Surrogate-model predictions for known or invented materials (not calculations):

When a NiWO4(120) (P2/c)/Cu2ZnGeS4(001) (I-42m) stack is calculated with ML-r²SCAN+rVV10 (remark: this method failed a lab check), the ideal work of separation is 0.59 J/m². When I4/mcm W2B(211) on P-43n Ag3PO4(110) is calculated with ML-r²SCAN+rVV10 (remark: this method failed a lab check), the ideal work of separation is 2.52 J/m². When a Ti2O(0001) (P-3m1)/W(110) (Im-3m) stack is calculated with ML-r²SCAN+rVV10 (remark: this method failed a lab check), the ideal work of separation is 5.37 J/m². When P4/nmm ThOS(001) on P63/mmc Tc(0001) is calculated with ML-r²SCAN+rVV10 (remark: this method failed a lab check), the ideal work of separation is 2.14 J/m². We ran ML-r²SCAN+rVV10 on Fm-3m Pb(110) on Fm-3m Au(100), fit 3 (remark: this method failed a lab check) and found that its ideal work of separation is 1.72 J/m². When a NbSe2(0001) (P6_3/mmc)/FePt(001) (P4/mmm) stack is calculated with ML-r²SCAN+rVV10 (remark: this method failed a lab check), the ideal work of separation is 2.26 J/m². We ran ML-r²SCAN+rVV10 on a Li2S(111) (Fm-3m)/BiVO4(010) (Pbcn) stack (remark: this method failed a lab check) and found that its ideal work of separation is 0.55 J/m². When a W2C(101) (Pbcn)/WC(10-11) (P-6m2) stack, coincidence cell 3 is calculated with ML-r²SCAN+rVV10 (remark: this method failed a lab check), the ideal work of separation is 5.88 J/m². We ran ML-r²SCAN+rVV10 on a ScPd3(111) (Pm-3m)/CaS(100) (Fm-3m) stack (remark: this method failed a lab check) and found that its ideal work of separation is 1.22 J/m². When a SnO(001) (P4/nmm)/HfZrO4(001) (P2_1) [ferroelectric hafnia (100)] stack is calculated with ML-r²SCAN+rVV10 (remark: this method failed a lab check), the ideal work of separation is 0.53 J/m². When a Pt2Si(112) (I4/mmm)/BaSnO3(110) (Pm-3m) stack, coincidence cell 2 is calculated with ML-r²SCAN+rVV10 (remark: this method failed a lab check), the ideal work of separation is 1.68 J/m². We ran ML-r²SCAN+rVV10 on a BaTiSi3O9(0001) (P-6c2)/MgTiO3(0001) (R-3) stack (remark: this method failed a lab check) and found that its ideal work of separation is 2.34 J/m². We ran ML-r²SCAN+rVV10 on a Te(10-10) (P3_121)/AlAs(110) (F-43m) stack (remark: this method failed a lab check) and found that its ideal work of separation is 0.50 J/m². When P41212 SiO2(001) on P42/mnm TiO2(101), fit 2 is calculated with ML-r²SCAN+rVV10 (remark: this method failed a lab check), the ideal work of separation is 2.72 J/m². When a Si3Ge(210) (P-4m2) [diamond structure (310)]/Ni3Sn4(001) (C2/m) stack is calculated with ML-r²SCAN+rVV10 (remark: this method failed a lab check), the ideal work of separation is 2.05 J/m². When a MoC(10-10) (P-6m2)/BaH2(001) (Pnma) stack, coincidence cell 4 is calculated with ML-r²SCAN+rVV10 (remark: this method failed a lab check), the ideal work of separation is 1.23 J/m². When I41md NbAs(001) on Cmcm Hf3AlN(021) is calculated with ML-r²SCAN+rVV10 (remark: this method failed a lab check), the ideal work of separation is 4.15 J/m². When a TlI(001) (Cmcm)/CuSbS2(001) (Pnma) stack is calculated with ML-r²SCAN+rVV10 (remark: this method failed a lab check), the ideal work of separation is 0.38 J/m². When a CaO(100) (Fm-3m)/PbClF(001) (P4/nmm) stack, coincidence cell 2 is calculated with ML-r²SCAN+rVV10 (remark: this method failed a lab check), the ideal work of separation is 0.31 J/m². We ran ML-r²SCAN+rVV10 on a Mg4Nb2O9(0001) (P-3c1)/SiC(110) (F-43m) stack (remark: this method failed a lab check) and found that its ideal work of separation is 1.15 J/m². When a PbS(110) (Fm-3m)/AlInAs2(001) (P-4m2) [zincblende (100)] stack is calculated with ML-r²SCAN+rVV10 (remark: this method failed a lab check), the ideal work of separation is 0.78 J/m². When a NiAs(10-10) (P6_3/mmc)/LiCl(100) (Fm-3m) stack is calculated with ML-r²SCAN+rVV10 (remark: this method failed a lab check), the ideal work of separation is 0.23 J/m². We ran ML-r²SCAN+rVV10 on a MnGa(001) (P4/mmm)/MgTi2O5(001) (Cmcm) stack (remark: this method failed a lab check) and found that its ideal work of separation is 1.63 J/m². When a SrO(100) (Fm-3m)/C(111) (Fd-3m) stack, coincidence cell 4 is calculated with ML-r²SCAN+rVV10 (remark: this method failed a lab check), the ideal work of separation is 1.36 J/m².